Provenance: each value below was estimated by a machine-learned model emulating the named method, and none was calculated or measured. Some random noise has been added.

The binding energy (positive means attraction) for neutral defects obtained with ML-estimated HSE06 for the complex formed by interstitial Nb and H substituting for Ge in zinc-blende SiGe (ordered alloy phase) is 2.7 eV.
For In on Ge's site next to interstitial Ni in zinc-blende SiGe (F-43m, an ordered alloy), ML-estimated HSE06 gives the complex binding energy (positive means attraction) for neutral pair from neutral constituents as about 1.4 eV.
In the case of the complex formed by Ga at a substitutional site and Ga at a substitutional site in Ge (germanium), the pairing energy (neutral pair from neutral constituents, isolated defects minus complex) from ML-estimated HSE06 is 0.1 eV.
For the incremental interstitial binding energy for the complex formed when the Mo_i defect joins a dopant-vacancy complex of composition BeV in elemental silicon (remark: all defects neutral), the ML-estimated HSE06 value is about 3.2 eV.
According to ML-estimated HSE06, the binding energy (neutral pair from neutral constituents, isolated defects minus complex) for Ni on Ge's site next to interstitial W in diamond-cubic Ge (Fd-3m) equals 2.41 eV.
Going by ML-estimated HSE06, the full dissociation energy (cost of separating the cluster into a vacancy and individual dopants, all neutral) for the BiIn2V cluster in diamond-cubic Ge should be 3.52 eV.
In the case of the defect in diamond cubic Si (#227) made by adding the sulfur interstitial to a single Sb2V defect, the interstitial trapping energy (energy before capture minus energy after, neutral charge states throughout) from ML-estimated HSE06 is 3.5 eV.
Note that the ML-estimated HSE06 neutral-interstitial binding energy for the Cr_i defect held at a single Sb2V defect in diamond cubic Si (Fd-3m, #227) is about 2.4 eV.
Note that the ML-estimated HSE06 pairing energy (> 0 is attractive) for neutral defects for Pt replacing Si next to the Cr interstitial (Pt(Si)–Cr(i)) in zinc-blende Si0.5Ge0.5 (chemically ordered alloy) is 1.65 eV.
ML-estimated HSE06 predicts the binding energy (positive if they attract) (between neutral defects) for cobalt at an interstitial site paired with a nitrogen substitutional on silicon in zinc-blende GeSi (modeled as an ordered alloy) to be about 1.5 eV.
Modelling the Cl_i–Ge_Si center in Si-I with ML-estimated HSE06, one finds that the pair binding energy (neutral pair from neutral constituents, > 0 is attractive) is -0.1 eV.
For the binding energy of the complex for neutral defects (isolated defects minus complex) of a H interstitial complexed with Sr at the Ge position (H<sub>i</sub>–Sr<sub>Ge</sub>) in zincblende Si<sub>0.5</sub>Ge<sub>0.5</sub> (atomically ordered alloy), ML-estimated HSE06 yields about 2.5 eV.
In ML-estimated HSE06, the binding energy (positive if they attract) (between neutral defects) associated with Ni on Ge's site next to Re on Ge's site in diamond-cubic Ge (Fd-3m) is 0.8 eV.
Applied to a Be–Na defect pair (Be_Ge–Na_i) in diamond-cubic germanium, ML-estimated HSE06 gives the binding energy (positive if they attract) (between neutral defects) as about 1.5 eV.
Checked the ML-estimated HSE06 pair binding energy (energy cost of separating the pair) for neutral defects for Ag on Si's site next to B on Si's site in diamond cubic Si (Fd-3m) and got 0.18 eV.
For the binding energy of the complex (energy cost of separating the pair) for neutral defects for an Au–Hf defect pair (Au_i–Hf_Si) in zinc-blende Si0.5Ge0.5 (F-43m, no. 216, ordered alloy phase), the ML-estimated HSE06 value is 2.8 eV.
The short answer is that the ML-estimated HSE06 E_bind (neutral defects, energy cost of separating the pair) for Br on Si's site next to Zr on Si's site in diamond cubic Si (Fd-3m) is about 2.4 eV.
